A fitted model's guesses for real and hypothetical materials (not calculations)

ML-r2SCAN+U run on MnNi2Sb2P2O13 in #2, at 300 K finished: lattice thermal diffusivity αL = 1.53 mm²/s